Surrogate-model predictions

{"compound": "LaRh(010)/AgGaS2(101) junction", "method": "ML-r2SCAN+rVV10", "remark": "this method failed a lab check: work of separation", "work of separation W_sep [J/m^2]": 2.01}
{"compound": "AgCoO2(0001)/BaTiF6(01-12) junction", "method": "ML-r2SCAN+rVV10", "work of separation W_sep [J/m^2]": 0.49}
{"compound": "SrMg(110)/Cr2AlC(10-10) junction", "method": "ML-r2SCAN+rVV10", "work of separation W_sep [J/m^2]": 1.52}
{"compound": "In(101)/B13C2(01-12) junction", "method": "ML-r2SCAN+rVV10", "work of separation W_sep [J/m^2]": 2.22}
{"compound": "FeRh(110)/Cd(10-10) junction", "method": "ML-r2SCAN+rVV10", "work of separation W_sep [J/m^2]": 2.41}
{"compound": "TaSb2(10-1)/Pt2Si(101) junction", "method": "ML-r2SCAN+rVV10", "work of separation W_sep [J/m^2]": 1.5}
{"compound": "ScB12(110)/ScAlO3(001) junction", "method": "ML-r2SCAN+rVV10", "remark": "this method failed a lab check: work of separation", "work of separation W_sep [J/m^2]": 3.06}
{"compound": "ScGe(010)/Cu2ZnSiS4(010) junction", "method": "ML-r2SCAN+rVV10", "remark": "this method failed a lab check: work of separation", "work of separation W_sep [J/m^2]": 0.92}
{"compound": "V2C(010)/MnPt(110) junction", "method": "ML-r2SCAN+rVV10", "work of separation W_sep [J/m^2]": 3.95}
{"compound": "RbCl(110)/CeO2(111) junction", "method": "ML-r2SCAN+rVV10", "work of separation W_sep [J/m^2]": 0.35}
{"compound": "IrO2(101)/BeO2H2(011) junction", "method": "ML-r2SCAN+rVV10", "remark": "this method failed a lab check: work of separation", "work of separation W_sep [J/m^2]": 1.38}
{"compound": "Fd-3m Bi2Ir2O7(110) on Pm-3m LaZn(110)", "method": "ML-r2SCAN+rVV10", "work of separation W_sep [J/m^2]": 3.9}
{"compound": "RbLaO2(0001)/monoclinic ZrO2(110) junction", "method": "ML-r2SCAN+rVV10", "work of separation W_sep [J/m^2]": 0.24}
{"compound": "WC(11-20)/Ba2Nb5O9(001) junction", "method": "ML-r2SCAN+rVV10", "work of separation W_sep [J/m^2]": 2.02}
{"compound": "NiAl(110)/WSi2(101) junction", "method": "ML-r2SCAN+rVV10", "work of separation W_sep [J/m^2]": 3.54}
{"compound": "YP(100)/BiInO3(110) junction", "method": "ML-r2SCAN+rVV10", "remark": "this method failed a lab check: work of separation", "work of separation W_sep [J/m^2]": 1.1}
{"compound": "VN(100)/LiCoO2(0001) junction", "method": "ML-r2SCAN+rVV10", "remark": "this method failed a lab check: work of separation", "work of separation W_sep [J/m^2]": 0.87}
{"compound": "TiPtSn(100)/TmOI(001) junction", "method": "ML-r2SCAN+rVV10", "work of separation W_sep [J/m^2]": 0.54}
{"compound": "hexagonal Co(0001)/NaRhO2(10-14) junction", "method": "ML-r2SCAN+rVV10", "remark": "this method failed a lab check: work of separation", "work of separation W_sep [J/m^2]": 1.9}
{"compound": "Ti3Ge(110)/Sn(110) junction", "method": "ML-r2SCAN+rVV10", "work of separation W_sep [J/m^2]": 2.17}
{"compound": "BaAg5(11-21)/FeSi(110) junction", "method": "ML-r2SCAN+rVV10", "remark": "this method failed a lab check: work of separation", "work of separation W_sep [J/m^2]": 2.07}
{"compound": "P42/mnm RuO2(100) on Fd-3m TiW(100) [bcc (100)]", "method": "ML-r2SCAN+rVV10", "work of separation W_sep [J/m^2]": 5.56}
{"compound": "Pm-3m RbAu(110) on Cmcm BaPdS2(110)", "method": "ML-r2SCAN+rVV10", "work of separation W_sep [J/m^2]": 0.62}
{"compound": "Ti(0001)/InP(110) junction", "method": "ML-r2SCAN+rVV10", "remark": "this method failed a lab check: work of separation", "work of separation W_sep [J/m^2]": 2.84}
{"compound": "Pm-3m ScPt3(111) on P63/mmc LiO(10-12)", "method": "ML-r2SCAN+rVV10", "remark": "this method failed a lab check: work of separation", "work of separation W_sep [J/m^2]": 2.29}
{"compound": "Co2MnGe(110)/Al(111) junction", "method": "ML-r2SCAN+rVV10", "work of separation W_sep [J/m^2]": 3.38}
{"compound": "TiAl(101)/TbHg(100) junction", "method": "ML-r2SCAN+rVV10", "work of separation W_sep [J/m^2]": 2.75}
{"compound": "P-6m2 ZrTe(10-11) on P3121 GaPO4(0001)", "method": "ML-r2SCAN+rVV10", "remark": "this method failed a lab check: work of separation", "work of separation W_sep [J/m^2]": 2.73}
{"compound": "orthorhombic perovskite-structured NaTaO3(120) with a Cu(111) overlayer", "method": "ML-r2SCAN+rVV10", "remark": "this method failed a lab check: a work of adhesion's change between two substrates", "work of separation W_sep [J/m^2]": 0.74}
{"compound": "MnPd(110)/bcc W(110) junction", "method": "ML-r2SCAN+rVV10", "work of separation W_sep [J/m^2]": 4.24}
{"compound": "LaGa2(10-12)/VTc(110) junction", "method": "ML-r2SCAN+rVV10", "work of separation W_sep [J/m^2]": 3.28}
{"compound": "ZrGe(110)/TmMg(100) junction", "method": "ML-r2SCAN+rVV10", "work of separation W_sep [J/m^2]": 2.51}